Q: What does ML-r2SCAN+D3 give for amorphous Si0.13As0.17Se0.7 (remark: a learned potential made the glass)?
A: The estimated gap without tail states is 1.87 eV.

Task: estimate the ML-r2SCAN+U on a learned potential's paths result for Ho migration by the vacancy mechanism in HoCsO4 in C2/c (charge: 3, path: the easiest).
Answer: migration barrier 2.36 eV

Task: estimate the ML-DD-r2SCANH with spin-orbit coupling result for Na5Cr2Bi3Pb5Br30 in P-31c, No. 163.
Answer: estimated band gap 2.89 eV

Q: What does ML-r2SCAN with HSE06's shift give for amorphous hafnium aluminum oxynitride (Al/(Hf+Al) = 0.11, N/(N+O) = 0.41) (remark: a learned potential made the glass; this method failed a lab check)?
A: The estimated Tauc gap is 3.46 eV.